Compound, Theory, Remark, Result
"Ca0.5Pb0.5ZrO3/SrZr0.75Hf0.25O3 heterojunction, (001) orientation, at the in-plane lattice constant of LaInO3", an ML model of a dielectric-dependent hybrid + spin-orbit coupling, this method failed a lab check, valence band step from SrZr0.75Hf0.25O3 to Ca0.5Pb0.5ZrO3 1.39 eV
Sr0.5Pb0.5Hf0.5Sn0.5O3/BaSn0.5Ge0.5O3 on Sr0.5Pb0.5Hf0.5Sn0.5O3(001), an ML model of a dielectric-dependent hybrid + spin-orbit coupling, this method failed a lab check, valence band step from BaSn0.5Ge0.5O3 to Sr0.5Pb0.5Hf0.5Sn0.5O3 0.73 eV
"β-(In0.25Ga0.75)2O3/β-AlGaO3 heterojunction, (−201) orientation, at the in-plane lattice constant of β-Al0.25In0.25Ga1.5O3", an ML model of a dielectric-dependent hybrid + spin-orbit coupling, this method failed a lab check, valence band step from β-AlGaO3 to β-In0.5Ga1.5O3 0.40 eV
Sr0.5Pb0.5HfO3/Y0.5Bi0.5ScO3 on GdScO3(001), an ML model of a dielectric-dependent hybrid + spin-orbit coupling, this method failed a lab check, valence band step from Y0.5Bi0.5ScO3 to Sr0.5Pb0.5HfO3 -0.10 eV
"Ba0.5Sr0.5Zr0.5Sn0.5O3/Ba0.5Pb0.5Zr0.5Hf0.5O3 heterojunction, (001) orientation, at the in-plane lattice constant of Ba0.5Pb0.5Zr0.5Hf0.5O3", an ML model of a dielectric-dependent hybrid + spin-orbit coupling, this method failed a lab check, valence band step from Ba0.5Pb0.5Zr0.5Hf0.5O3 to Ba0.5Sr0.5Zr0.5Sn0.5O3 -0.91 eV
"SrHf0.5Ti0.5O3/PbHfO3 heterojunction, (001) orientation, at the in-plane lattice constant of CaZrO3", an ML model of a dielectric-dependent hybrid + spin-orbit coupling, this method failed a lab check, valence band step from PbHfO3 to SrHf0.5Ti0.5O3 -1.02 eV
"Ba0.5Sr0.5Sn0.25Ge0.75O3/SrSnO3 heterojunction, (001) orientation, at the in-plane lattice constant of Ba0.5Sr0.5Sn0.25Ti0.75O3", an ML model of a dielectric-dependent hybrid + spin-orbit coupling, this method failed a lab check, valence band step from SrSnO3 to Ba0.5Sr0.5Sn0.25Ge0.75O3 0.79 eV
"PbSn0.5Ti0.5O3/SrHfO3 heterojunction, (001) orientation, at the in-plane lattice constant of KTaO3", an ML model of a dielectric-dependent hybrid + spin-orbit coupling, this method failed a lab check, valence band step from SrHfO3 to PbSn0.5Ti0.5O3 1.19 eV
"PbHfO3/LaIn0.5Lu0.5O3 heterojunction, (001) orientation, at the in-plane lattice constant of Ba0.5Pb0.5Hf0.25Ti0.75O3", an ML model of a dielectric-dependent hybrid + spin-orbit coupling, this method failed a lab check, valence band step from LaIn0.5Lu0.5O3 to PbHfO3 0.41 eV
"LaAl0.75Sc0.25O3/KTaO3 heterojunction, (001) orientation, at the in-plane lattice constant of SrTiO3", an ML model of a dielectric-dependent hybrid + spin-orbit coupling, this method failed a lab check, valence band step from KTaO3 to LaAl0.75Sc0.25O3 0.19 eV
"β-Lu2O3/β-AlGaO3 heterojunction, (−201) orientation, at the in-plane lattice constant of β-Al1.25Ga0.75O3", an ML model of a dielectric-dependent hybrid + spin-orbit coupling, this method failed a lab check, valence band step from β-AlGaO3 to β-Lu2O3 0.96 eV
"β-Al0.75In0.25GaO3/β-(Al0.75In0.25)2O3 heterojunction, (001) orientation, at the in-plane lattice constant of β-Al0.25Ga1.75O3", an ML model of a dielectric-dependent hybrid + spin-orbit coupling, this method failed a lab check, valence band step from β-Al1.5In0.5O3 to β-Al0.75In0.25GaO3 0.22 eV
YGaO3/Na0.5Ag0.5SbO3 on YAl0.5Sc0.5O3(001), an ML model of a dielectric-dependent hybrid + spin-orbit coupling, this method failed a lab check, valence band step from Na0.5Ag0.5SbO3 to YGaO3 -0.89 eV
"KTaO3/YLuO3 heterojunction, (001) orientation, at the in-plane lattice constant of LaScO3", an ML model of a dielectric-dependent hybrid + spin-orbit coupling, this method failed a lab check, valence band step from YLuO3 to KTaO3 -0.27 eV
"Ba0.5Sr0.5TiO3/K0.5Ag0.5TaO3 heterojunction, (001) orientation, at the in-plane lattice constant of SrTiO3", an ML model of a dielectric-dependent hybrid + spin-orbit coupling, this method failed a lab check, valence band step from K0.5Ag0.5TaO3 to Ba0.5Sr0.5TiO3 0.07 eV
"La0.5Bi0.5Al0.75Sc0.25O3/PbHfO3 heterojunction, (001) orientation, at the in-plane lattice constant of BaSn0.5Ge0.5O3", an ML model of a dielectric-dependent hybrid + spin-orbit coupling, this method failed a lab check, valence band step from PbHfO3 to La0.5Bi0.5Al0.75Sc0.25O3 -0.44 eV
"β-AlIn0.25Ga0.75O3/β-Al0.5In0.25Ga1.25O3 heterojunction, (010) orientation, at the in-plane lattice constant of β-Al0.5Ga1.5O3", an ML model of a dielectric-dependent hybrid + spin-orbit coupling, this method failed a lab check, valence band step from β-Al0.5In0.25Ga1.25O3 to β-AlIn0.25Ga0.75O3 -0.18 eV
"PbTiO3/Ba0.5Ca0.5SnO3 heterojunction, (001) orientation, at the in-plane lattice constant of SrTiO3", an ML model of a dielectric-dependent hybrid + spin-orbit coupling, this method failed a lab check, valence band step from Ba0.5Ca0.5SnO3 to PbTiO3 1.89 eV
"PbHf0.75Sn0.25O3/Ba0.5Pb0.5Hf0.25Ge0.75O3 heterojunction, (001) orientation, at the in-plane lattice constant of K0.5Ag0.5NbO3", an ML model of a dielectric-dependent hybrid + spin-orbit coupling, this method failed a lab check, valence band step from Ba0.5Pb0.5Hf0.25Ge0.75O3 to PbHf0.75Sn0.25O3 0.26 eV
"β-Al0.25In0.5Ga1.25O3/β-(Al0.375Ga0.625)2O3 heterojunction, (010) orientation, at the in-plane lattice constant of β-Al1.25Ga0.75O3", an ML model of a dielectric-dependent hybrid + spin-orbit coupling, this method failed a lab check, valence band step from β-Al0.75Ga1.25O3 to β-Al0.25In0.5Ga1.25O3 0.22 eV
"Ba0.5Sr0.5Hf0.25Sn0.75O3/SrSnO3 heterojunction, (001) orientation, at the in-plane lattice constant of K0.5Ag0.5NbO3", an ML model of a dielectric-dependent hybrid + spin-orbit coupling, this method failed a lab check, valence band step from SrSnO3 to Ba0.5Sr0.5Hf0.25Sn0.75O3 0.09 eV
La0.5Y0.5Al0.25In0.75O3/CaTiO3 on SrTiO3(001), an ML model of a dielectric-dependent hybrid + spin-orbit coupling, this method failed a lab check, valence band step from CaTiO3 to La0.5Y0.5Al0.25In0.75O3 0.13 eV
β-Al0.75Ga1.25O3/β-Al0.5In0.5GaO3 on β-Al0.25Ga1.75O3(001), an ML model of a dielectric-dependent hybrid + spin-orbit coupling, this method failed a lab check, valence band step from β-Al0.5In0.5GaO3 to β-Al0.75Ga1.25O3 -0.32 eV
"β-Ga2O3/β-(Al0.75In0.25)2O3 heterojunction, (001) orientation, at the in-plane lattice constant of β-Al0.75In0.25GaO3", an ML model of a dielectric-dependent hybrid + spin-orbit coupling, this method failed a lab check, valence band step from β-Al1.5In0.5O3 to β-Ga2O3 0.26 eV